These calculated values have been blurred a little, so none is exact

Q: What does approximate HSE06 give for the Si_Ga-Ti_Ga complex in β-Ga2O3?
A: The binding energy (positive if they attract) (Fermi level at the conduction band's bottom) is 0.16 eV.